Surrogate-model predictions

We ran ML-estimated HSE06 on the Mn interstitial adjacent to a substitutional Sn impurity at the Al site in AlN and found that its pair binding energy (Sn_Al′ + Mnᵢ′ ⇌ (Sn_Al–Mnᵢ)′′, energy released on pairing) is 0.8 eV.

We ran surrogate HSE06 on the Na interstitial adjacent to a substitutional Sc impurity at the Hf site in monoclinic HfO₂ (P2₁/c) and found that its pair binding energy (Fermi level at the conduction band minimum, energy released on pairing) is 0.18 eV.

We ran estimated HSE06 on a substitutional Zr impurity at the In site adjacent to a substitutional Si impurity at the In site in InP and found that its pair binding energy (Fermi level at the conduction band minimum, energy released on pairing) is -0.28 eV.

When the F interstitial adjacent to a substitutional Mg impurity at the Si site in zircon-type HfSiO₄ is calculated with surrogate HSE06, the pair binding energy (Mg_Si′′ + Fᵢ× ⇌ (Mg_Si–Fᵢ)′′, energy released on pairing) is 0.92 eV.

We ran ML-predicted HSE06 on a substitutional La impurity at the Ti site adjacent to a substitutional As impurity at the Ti site in anatase TiO₂ (I4₁/amd) and found that its pair binding energy (As_Ti′ + La_Ti′ ⇌ (As_Ti–La_Ti)′′, energy released on pairing) is 0.19 eV.

When the Mn interstitial adjacent to a substitutional Ge impurity at the Zn site in ZnGaInO₄ (P2/m) (modeled as an ordered alloy) is calculated with surrogate HSE06, the pair binding energy (Ge_Zn•• + Mnᵢ•• ⇌ (Ge_Zn–Mnᵢ)••••, energy released on pairing) is -1.36 eV.

When interstitial F next to interstitial Ni in diamond cubic Si (Fd-3m) is calculated with ML-estimated HSE06, the pair binding energy (Fᵢ• + Niᵢ× ⇌ (Fᵢ–Niᵢ)•, energy released on pairing) is 0.21 eV.

When the K interstitial adjacent to a substitutional Cu impurity at the In site in cubic In₂O₃ is calculated with ML-HSE06, the pair binding energy (Fermi level at the conduction band minimum, energy released on pairing) is 1.31 eV.

When a native O interstitial adjacent to a substitutional I impurity at the O site in monoclinic ZrO₂ (P2₁/c) is calculated with estimated HSE06, the pair binding energy (I_O• + Oᵢ′′ ⇌ (I_O–Oᵢ)′, energy released on pairing) is 1.08 eV.

We ran ML-predicted HSE06 on a substitutional Ca impurity at the Al site adjacent to a substitutional As impurity at the Al site in θ-Al₂O₃ (C2/m) and found that its pair binding energy (As_Al× + Ca_Al′ ⇌ (As_Al–Ca_Al)′, energy released on pairing) is 0.22 eV.

When Nb on Al's site next to Zr on La's site in rhombohedral LaAlO3 (R-3c) is calculated with ML-estimated HSE06, the pair binding energy (Nb_Al× + Zr_La× ⇌ (Nb_Al–Zr_La)×, energy released on pairing) is 0.47 eV.

When a substitutional Ta impurity at the Mo site adjacent to a substitutional Al impurity at the Mo site in 2H-MoS₂ is calculated with ML-predicted HSE06, the pair binding energy (neutral pair from neutral constituents, energy released on pairing) is -0.12 eV.

We ran ML-HSE06 on the Li interstitial adjacent to the F interstitial in tetragonal GeO₂ and found that its pair binding energy (neutral pair from neutral constituents, energy released on pairing) is 3.51 eV.

We ran ML-HSE06 on a vacancy of Si next to interstitial Li in Si2N2O (Cmc21) and found that its pair binding energy (Va_Si′ + Liᵢ• ⇌ (Va_Si–Liᵢ)×, energy released on pairing) is 2.69 eV.

We ran ML-estimated HSE06 on a substitutional Se dopant adjacent to a substitutional B dopant in Ge and found that its pair binding energy (Fermi level at the conduction band minimum, energy released on pairing) is 0.41 eV.

When interstitial Li next to interstitial O in β-Ga2O3 (C2/m) is calculated with estimated HSE06, the pair binding energy (Liᵢ• + Oᵢ′′ ⇌ (Liᵢ–Oᵢ)′, energy released on pairing) is 1.68 eV.